At the ML-r2SCAN+rVV10 level, HgSn8Ca9Ra7 [R-3] shows a rigidity modulus of 17.7 GPa. According to ML-r2SCAN+rVV10, CaMg2As2 (0001) with a Ti2AlN (0001) overlayer (remark: this method failed a lab check) has an ideal work of separation (W_sep) of 1.82 J/m². According to ML-r2SCAN, Ga16Ru7Ti6 [I-4m2] has a bulk modulus B0 of 154 GPa. According to ML-r2SCAN, the (023) Zn2ZrCa2GeO8 surface [P-1] has an IP of 6.00 eV.